Surrogate-model predictions for possibly hypothetical materials:

ML-DFT-r2SCAN run on TiZn₆Pd₁₀AuS₄ (space group #123), neutral sulfur vacancy, S-rich finished: defect formation enthalpy ΔH_f = 1.81 eV
ML-DFT-r2SCAN run on Ti₃VMn₂N₂ (space group #156), neutral manganese vacancy, Mn-rich finished: defect formation enthalpy ΔH_f = 1.27 eV
ML-r2SCAN+rVV10 run on Na₂GeTe₃ (space group #36), neutral sodium vacancy, Na-rich finished: defect formation enthalpy ΔH_f = 2.43 eV
ML-DFT-r2SCAN run on Na₂Sr₂BeSnN₄ (space group #62), neutral nitrogen vacancy, N-rich finished: defect formation enthalpy ΔH_f = 1.48 eV
ML-r2SCAN+rVV10 run on SrSnB2S6 (space group R-3), neutral S vacancy, S-rich finished: defect formation enthalpy ΔH_f = 1.95 eV
ML-DFT-r2SCAN run on Ac₂Ru₂O₇ (space group #227), neutral oxygen vacancy, O-rich finished: defect formation enthalpy ΔH_f = 3.95 eV
ML-DFT-r2SCAN run on GdAgW₂O₈ (space group #12), neutral oxygen vacancy, O-rich finished: defect formation enthalpy ΔH_f = 4.56 eV
ML-r2SCAN+rVV10 run on KInTe2 (space group I-42d), neutral Te vacancy, Te-rich finished: defect formation enthalpy ΔH_f = 1.94 eV
ML-DFT-r2SCAN run on zinc metaphosphate (ZnP₂O₆) (space group #15), neutral zinc vacancy, Zn-rich finished: defect formation enthalpy ΔH_f = 8.52 eV
ML-DFT-r2SCAN run on HfZrNiCu (space group #38), neutral hafnium vacancy, Hf-rich finished: defect formation enthalpy ΔH_f = 3.25 eV
ML-DFT-r2SCAN run on BaCaTe4 (space group I422), neutral Ba vacancy, Ba-rich finished: defect formation enthalpy ΔH_f = 5.10 eV
ML-DFT-r2SCAN run on La8RuGa2 (space group C2/m), neutral La vacancy, La-rich finished: defect formation enthalpy ΔH_f = 1.07 eV